According to ML-r²SCAN, the CaGeO3(10-14) surface [R-3c, no. 167] has a specific surface energy of 1.11 J/m². At the ML-r²SCAN level, the B2CaO4(10-1) surface [P2_1, no. 4] shows a specific surface energy of 0.84 J/m². At the ML-r²SCAN level, the (001) surface of Pt(PO4)(OH) [P-1] shows a specific surface energy of 0.98 J/m². At the ML-r²SCAN level, the Ag2Ca2Er2S3Se3(230) surface [Pmn2_1, no. 31] shows a specific surface energy of 0.58 J/m². At the ML-r2SCAN+rVV10 level, the (001) surface of ZnK2Ga2Si4Te [P1] shows a specific surface energy of 0.59 J/m². At the ML-r2SCAN+rVV10 level, the Be4O7Sn2(20-21) surface [P6_3mc, no. 186] shows a specific surface energy of 1.38 J/m². According to ML-r2SCAN+rVV10, the Se3Si(10-2) surface [P2_1/c, no. 14] has a specific surface energy of 0.15 J/m². At the ML-r²SCAN level, the O24Si3Ti3W4(114) surface [I4/mcm, no. 140] shows a specific surface energy of 0.92 J/m². According to ML-r²SCAN, the Ca3Ni8Tm(01-12) surface [R3m, no. 160] has a specific surface energy of 1.36 J/m². According to ML-r²SCAN, the (11-1) surface of RbSbO2 [C2/c] has a specific surface energy of 0.26 J/m². According to ML-r²SCAN, the Co3Fe20Pd2Rh5(01-12) surface [R3, no. 146] has a specific surface energy of 2.38 J/m². At the ML-r²SCAN level, the AgCo8Ni23(110) surface [P4/mmm, no. 123] shows a specific surface energy of 2.34 J/m². According to ML-r2SCAN+rVV10, the (111) surface of Rb2Se [Fm-3m] has a specific surface energy of 0.20 J/m². At the ML-r²SCAN level, the Cu2Pd6Pt(101) surface [P4_2/mnm, no. 136] shows a specific surface energy of 1.76 J/m². According to ML-r²SCAN, the AuCu2Pd(110) surface [Fm-3m, no. 225] has a specific surface energy of 1.46 J/m². At the ML-r²SCAN level, the Co7La8(0001) surface [P-3m1, no. 164] shows a specific surface energy of 0.48 J/m².